None of the values below was calculated or measured; each is a machine-learned estimate of what the named method would yield. Some random noise has been added.

The estimated hybrid DFT (HSE06) value of the binding energy for H occupying one Se site and an extra W atom on the monolayer on neighbouring sites in monolayer WSe$_{2}$ (remark: all defects neutral) is 2.1 eV.
With exchange and correlation described by estimated hybrid DFT (HSE06), the binding energy (positive if they attract) (between neutral defects) for a Fe_B-Wᵢ pair in h-BN is 1.4 eV.
Checked the estimated hybrid DFT (HSE06) binding energy of the complex (positive means attraction) for neutral pair from neutral constituents for a B dopant on a Mo site complexed with the Zr interstitial (B_Mo–Zr_i) in 2H-MoS2 (P63/mmc) and got 4.0 eV.
The table lists the estimated hybrid DFT (HSE06) neutral-pair binding energy for the C_S substitutional defect immediately neighbouring the B adatom in monolayer MoS$_{2}$ as about 3.6 eV.
The binding energy E_b for neutral defects (> 0 is attractive) that estimated hybrid DFT (HSE06) assigns to a complex of Zn-site Au and O-site F (Au_Zn–F_O) in wurtzite zinc(II) oxide is 2.6 eV.
Property: association energy (positive if bound) for neutral defects; system: F_Se–Si_Zn in zinc blende ZnSe (F-43m); estimated hybrid DFT (HSE06) value: about 1.6 eV.
If you need the binding energy (positive if they attract) (between neutral defects) for the Hf–Cr complex (HfSi–CrSi) in 4H-SiC, estimated hybrid DFT (HSE06) gives 0.48 eV.
In this work, the pair binding strength (energy by which the neutral pair lies below its separate neutral constituents) for the Se vacancy directly beside an adsorbed Mo atom in monolayer WSe$_{2}$ at the estimated hybrid DFT (HSE06) level is about 2.76 eV.
Estimated hybrid DFT (HSE06) | a Sc–Al defect pair (Sc$_{i}$–Al$_{B}$) in hexagonal BN | pairing energy for neutral pair from neutral constituents (energy released on pairing) | 2.6 eV
Method: estimated hybrid DFT (HSE06); property: Eb for neutral pair from neutral constituents (positive = bound); structure: a pair made of substitutional antimony on the carbon site and substitutional barium on the silicon site (SbC–BaSi) in zinc-blende SiC; value: 1.1 eV.
